# Neural-network predictions for possibly hypothetical materials (not simulated directly)

According to ML-DFT-r2SCAN, Ti24Cd21Ni2B14 in P4/mmm has an estimated Eg of 0.00 eV.